Surrogate-model predictions

| crystal | symmetry | case | method | remark | result |
|---|---|---|---|---|---|
| rutile SnO₂ | P4₂/mnm | P atom occupying an O lattice site complexed with a Sb atom occupying a Sn lattice site | ML-estimated HSE06 hybrid DFT | shallow levels aren't counted | ε(1+/0) − E_v 1.74 eV |
| diamond cubic Si | Fd-3m | interstitial H next to interstitial Ni | ML-predicted HSE06 hybrid DFT | shallow levels aren't counted | ε(1+/1−) − E_v 0.63 eV |
| cubic C | Fd-3m | substitutional In complexed with a vacancy | estimated HSE06 hybrid DFT | shallow levels aren't counted | ε(1−/2−) − E_v 3.57 eV |
| alpha-Al2O3 | R-3c | C on Al's site next to interstitial Fe | estimated HSE06 hybrid DFT | shallow levels aren't counted | ε(1−/2−) − E_v 5.81 eV |
| monoclinic HfZrO₄ | Pc | F atom occupying an O lattice site complexed with a Si atom occupying an O lattice site, an ordered alloy | ML-HSE06 hybrid DFT | shallow levels aren't counted | ε(7+/5+) − E_v 2.09 eV |
| sinoite (Si₂N₂O) | - | C atom occupying a Si lattice site complexed with a Mo atom occupying a Si lattice site | estimated HSE06 hybrid DFT | shallow levels aren't counted | ε(1−/2−) − E_v 5.4 eV |
| cubic CaF₂ | - | Ba atom occupying a Ca lattice site complexed with a Sn atom occupying a Ca lattice site | ML-estimated HSE06 hybrid DFT | shallow levels aren't counted | ε(2+/0) − E_v 5.28 eV |
| GaN | - | Ag atom occupying a Ga lattice site complexed with a Li atom occupying a Ga lattice site | estimated HSE06 hybrid DFT | shallow levels aren't counted | ε(1−/2−) − E_v 1.45 eV |